Surrogate-model predictions

BaAg5(10-10) [P6/mmm]/BaSiO3(001) [P2_12_12_1] interface
functional: ML-r2SCAN+rVV10
remark: this method failed a lab check: work of separation
work of separation: 1 J/m²